Predictions of a model fitted to DFT for materials that may not exist:

[ML-r2SCAN meta-GGA] DyV3O9 (space group P-6c2): F_vib(100 K) = 71 meV/atom
[ML-r2SCAN+rVV10] CuNi2S4 (space group Cmmm, #65): F_vib(100 K) = 43 meV/atom